Output of a DFT surrogate for known or invented materials

ML-HSE06 run on MgTeO₄ (Cmcm) finished: electronic part of the relative permittivity (εel) = 3.2
ML-r²SCAN run on ReRuPtIn (F4̄3m) finished: formation energy = 0.1 eV per atom